Note: every value here is a machine-learned estimate of the named method's result; none was calculated or measured. Some random noise has been added.

Estimated r2SCAN best-site segregation energy (interface minus semiconductor interior) for ZrMo2 (relaxed from COD 1522745) on Si(110) with Sb on a host lattice site at the interface (remark: an idealized interface): -1.5 eV.
For the total binding energy (energy released on assembling the neutral cluster from isolated neutral defects) of the vacancy-dopant cluster SeTe3V in Ge, estimated HSE06 yields 8.6 eV.
Density functional theory with estimated HSE06 puts the pair stabilization energy (energy saved by combining two neutral defects into a neutral complex) for vanadium substituting for Al with an interstitial Fe atom as its nearest neighbour in wurtzite AlN at 1.26 eV.
Within the estimated r2SCAN+rVV10 approximation, the relaxed separation work (lower of the values for leaving the impurity on the film or on the substrate) for the interface between Ba(110) and ThO2(111) (fluorite structure) containing F at 5.8 atoms per nm² (remark: this method failed a lab check: a work of adhesion's change between two substrates) takes the value 0.71 J/m2.
Entry for wurtzite ZnO containing Zr at an interstitial site and an extra N atom between lattice sites as nearest neighbours (remark: all defects neutral): estimated HSE06 defect-pair binding energy = 3.9 eV.
Density functional theory with estimated r2SCAN puts the segregation energy per atom (most stable interface position minus a position inside the semiconductor) for B on a host lattice site at the interface of TaGe2 on Ge(110) (remark: an idealized interface) at -0.4 eV.
System: a single W interstitial located at the Ge(111)/MoSi2 boundary (remark: an idealized interface); functional: estimated r2SCAN; segregation energy (minimum dopant energy over interface sites minus its energy within the semiconductor): about -3.69 eV.
System: an interstitial F atom located at the Si(110)/CoSi boundary (remark: an idealized interface); functional: estimated r2SCAN; interface segregation energy (lowest-energy interface site minus semiconductor bulk site): -1.77 eV.
With estimated r2SCAN, the interfacial dopant segregation energy for S at an interstitial site at the interface of amorphous Ti0.8B0.2O1.63N0.18 on SiGe(001) (remark: an idealized interface; a learned potential made the glass) is about -1.6 eV.
The estimated HSE06 value of the binding energy (neutral pair relative to its separate neutral parts, positive if bound) for one Sc atom adsorbed on the sheet taken up by a single S vacancy in monolayer MoS2 is 2.9 eV.
For a single N atom replacing Ge at the plane of contact between In and Ge(110) (remark: an idealized interface), the dopant segregation energy (best interface site relative to the semiconductor interior, negative if the interface is preferred) expected from estimated r2SCAN is about -1.8 eV.
Estimated r2SCAN+rVV10 predicts the impurity-modified work of separation for a layer of Ni(001) on a substrate of tetragonal zirconia-type ZrO2(101) with Mg impurities at 1.3e15 cm⁻² sandwiched between them (remark: this method failed a lab check: a work of adhesion's change between two substrates) to be 1.1 J/m2.
The value we adopt for the estimated r2SCAN segregation energy of C on the Si sublattice at the interface of Ga on Si(110) (remark: an idealized interface) is about -1.13 eV.
For the Cr interstitial where La meets Si(001) (remark: an idealized interface), we find the estimated r2SCAN segregation energy per dopant atom to be about -1.9 eV.
